Surrogate-model predictions

ML-predicted hybrid DFT (HSE06) predicts that a nearest-neighbor Pd$_{C}$–Ti$_{Si}$ pair in 4H-SiC (remark: shallow levels aren't counted) has a transition level below conduction band (-1/-2) of 0.29 eV.

estimated hybrid DFT (HSE06) gives a nearest-neighbor Li$_{Be}$–W$_{Be}$ pair in wurtzite BeO in P6$_{3}$mc (remark: shallow levels aren't counted) a transition level below conduction band (0/-1) of 3.11 eV.

ML-predicted hybrid DFT (HSE06) gives a nearest-neighbor Hf$_{In}$–Li$_{In}$ pair in bixbyite In$_{2}$O$_{3}$ (remark: shallow levels aren't counted) a transition level below conduction band (+2/+1) of 2.31 eV.